Estimates, from a fitted model

Each compound, then its ML-estimated bulk modulus [GPa]
MgO9Pb3Ta2 111
NaHf6Mn3As3 119
Pr2Ru2S7 96
PdCuO2 156
CaPd 62
KMg2Ta2VO10 87
LaNb3O9 150
SbAg2 73
Ga5Sb2 51
Al0.6Sc0.4O2H 124
Zn2Ga 74
Hf6Bi2Pd 119
Na2NiPO4H 60
Ir0.4Ru0.6 325
LiEuY2H9 55
Co2.25V0.75C 244
Mg0.91Fe0.09O [Fm-3m, #225] 165
CeGe12Pd4 104
Co0.5Ga0.5As 104
HoReNiRu 189
Li3LaDySb3 48.5
Sr2CdZn2Te5 37.0
SmBiO3 84
YN2 160
SrH5C3SeO6 28.3
NiC 222
Ta0.86W0.14 208
Ti9Mn2V4GaCo24 195
KAgO2 43.4
AlBrO 36.7
K3TbCo2Cl12 17.2
Cr0.3Re0.7O2 [P42/mnm, #136] 241